trigonal KCa4Y4Ag3F24 (P-31c) by ML-r2SCAN → electron effective mass m* 0.72 mₑ
C2H6KO6P (P21/c) by ML-r2SCAN+rVV10 → electron effective mass m* 8.4 mₑ
orthorhombic CoSnTa2O8 (Cmmm) by ML-r2SCAN+U → electron effective mass m* 1.39 mₑ
monoclinic KBa2AcSe4 (P2/m) by ML-r2SCAN+rVV10 → electron effective mass m* 0.50 mₑ
orthorhombic Na2AsSe2 (P212121) by ML-r2SCAN+rVV10 → electron effective mass m* 1.17 mₑ
orthorhombic NaCo2F5 (Cmcm) by ML-r2SCAN+U → electron effective mass m* 22.8 mₑ
C10H15AsO (P21) by ML-r2SCAN+rVV10 → electron effective mass m* 4.3 mₑ
orthorhombic RbLiAg2Cl4 (P2221) by ML-r2SCAN+rVV10 → electron effective mass m* 0.45 mₑ
NaAl5Hf2O12 (Pbam) by ML-r2SCAN → electron effective mass m* 0.95 mₑ
LiScSiO4 (Pnma) by ML-r2SCAN+rVV10 → electron effective mass m* 3.5 mₑ
monoclinic AgHg2InS4 (C2/m) by ML-HSE06 with spin-orbit coupling where it matters, over all directions → electron effective mass m* 0.177 mₑ
orthorhombic Li2MgTiO4 (Pmmn) by ML-r2SCAN → electron effective mass m* 2.15 mₑ
Ca3Sc2Ge3O12 (I-4) by ML-r2SCAN → electron effective mass m* 0.51 mₑ
monoclinic Rb2KYF6 by ML-r2SCAN → electron effective mass m* 0.55 mₑ
monoclinic Ca2Sn6Mo3SeO22 (C2/m) by ML-r2SCAN+rVV10 → electron effective mass m* 1.85 mₑ
rhombohedral Rb2BaRuO6 (R-3) by ML-r2SCAN → electron effective mass m* 1.20 mₑ
triclinic C9H16O4 (P-1) by ML-r2SCAN+rVV10 → electron effective mass m* 5.8 mₑ
monoclinic Na2LiPaS4 (P2/m) by ML-r2SCAN → electron effective mass m* 9.3 mₑ
triclinic Sb(N3)3 (P-1) by ML-r2SCAN+rVV10 → electron effective mass m* 1.52 mₑ
trigonal RbAsP2O8 (P-3) by ML-r2SCAN → electron effective mass m* 1.45 mₑ
hexagonal Ba3CaV2O9 (P63/mmc) by ML-r2SCAN → electron effective mass m* 4.1 mₑ
Fe2V(AsO4)3 (R-3c) by ML-r2SCAN+U → electron effective mass m* 17.9 mₑ
Ca3Pu2O7 (Cc) by ML-r2SCAN+U → electron effective mass m* 19.3 mₑ
Ba2(OH)2ClBr (Pmc21) by ML-r2SCAN → electron effective mass m* 0.44 mₑ
Y2MgSe4 (Fd-3m) by ML-r2SCAN+rVV10 → electron effective mass m* 0.40 mₑ
Na3NiZn2F9 (P-3m1) by ML-r2SCAN → electron effective mass m* 2.55 mₑ
monoclinic Rb2BiScTe4 (P2/m) by ML-r2SCAN+rVV10 → electron effective mass m* 0.56 mₑ
SrLaCrMoO6 (Pc) by ML-r2SCAN+U → electron effective mass m* 4.9 mₑ
Y6RuI10 (P-1) by ML-r2SCAN+rVV10 → electron effective mass m* 7.2 mₑ
triclinic La3AcSi4O13 (P-1) by ML-r2SCAN → electron effective mass m* 6.8 mₑ
monoclinic YU3Zn2Fe2O12 (C2) by ML-r2SCAN+U → electron effective mass m* 9.9 mₑ
rhombohedral Na4Sr2TaPPtS10 (R3) by ML-r2SCAN+rVV10 → electron effective mass m* 2.43 mₑ